monoclinic FeZn8Pt3 (Pm, #6); ML-r2SCAN meta-GGA; heat of formation: -0.33 eV per atom
monoclinic AgRbZn8Sb2Te6O32 (P2, #3); ML-r2SCAN meta-GGA; heat of formation: -1.32 eV per atom
tetragonal NaBa4Y2B8O18IBr2 (P4_2nm, #102); ML-r2SCAN meta-GGA; heat of formation: -2.93 eV per atom
monoclinic Y4PtSe2S (P2/m, #10); ML-rev-vdW-DF2; heat of formation: -1.79 eV per atom
monoclinic SnIrO4 (P2_1/c, #14); ML-r2SCANh; heat of formation: -1.38 eV per atom
monoclinic Ba4Si8NiRh7 (Pm, #6); ML-r2SCAN meta-GGA; heat of formation: -0.83 eV per atom
trigonal LiInUCl6 (P-31c, #163); ML-r2SCAN+U; heat of formation: -1.85 eV per atom
monoclinic CaMnZnP2 (P2/m, #10); ML-r2SCAN+rVV10; heat of formation: -0.91 eV per atom
trigonal Y2Mn12CoB2RhN7 (P3m1, #156); ML-r2SCAN meta-GGA; heat of formation: -0.64 eV per atom
triclinic TaV2SbPt2O12 (P1, #1); ML-r2SCAN meta-GGA; heat of formation: -1.91 eV per atom
rhombohedral Ta4Al14Co6Ni3 (R-3m, #166); ML-r2SCAN meta-GGA; heat of formation: -0.48 eV per atom
trigonal Na8Tl2RhAu2 (P3m1, #156); ML-r2SCAN meta-GGA; heat of formation: -0.13 eV per atom